# Predictions of a model fitted to DFT for possibly hypothetical materials

[an ML model of a dielectric-dependent hybrid + SOC] LaGa0.75Sc0.25O3/LaAlO3 on SrTiO3(001) (remark: this method failed a lab check): electron barrier from the first layer into the second = -1.01 eV
[ML-HSE] CsBa2I5 (cesium barium iodide) (P21/c, monoclinic): predicted band gap = 4.56 eV
[ML-r²SCAN with HSE06 band edges] Au3AlN4 (gold aluminum nitride) (Pm, monoclinic), C_{N} (remark: further charges may be stable): transition level above valence band (0/-1) = 0.50 eV
[ML-r²SCAN] Co2Se6Ti2ZnZr (I4/mmm, tetragonal): plasma frequency = 1.45 eV